film of Be (0001) on MgF2 (100) by ML-r2SCAN+rVV10 with HSE06 band edges → electron barrier 3.5 eV
Na4CdU3N8 (space group R-3m, #166), T/K = 300 by ML-r²SCAN → isotopically pure lattice thermal conductivity 6 W/(m K)
Ca3Ti3Zn4Tc2Ni6 (space group R-3m, #166) by ML-r²SCAN → formation energy -0.2 eV per atom
amorphous Al95Zr5 oxide by ML-r2SCAN+rVV10 (remark: a learned potential made the glass) → density 3.3 g/cm³